# Machine-learning estimates for materials that may not exist (not calculations)

| formula | space group | functional | plasma frequency [eV] |
|---|---|---|---|
| B2InNb4P | P-6m2, no. 187 | ML-DFT (r2SCAN) | 2.97 |
| In3Mg2Pt5Sb2Sn | P-42m, no. 111 | ML-DFT (r2SCAN) | 5.15 |